crystal	symmetry	theory	long-wavelength refractive-index anisotropy
olivine-type sodium tetrachlorozincate	-	ML-r2SCAN+rVV10 shifted to the HSE06 gap	0.0154
Bi$_2$Te$_2$S	#11	ML-r2SCAN shifted to the HSE06 gap + spin-orbit coupling	1.80
Ba2Sr4N3Br3	P-3m1	ML-r2SCAN+rVV10 shifted to the HSE06 gap	0.028
Cs$_6$Rb$_3$Bi$_4$I$_6$Br$_{15}$	#186	ML-r2SCAN shifted to the HSE06 gap + spin-orbit coupling	0.0133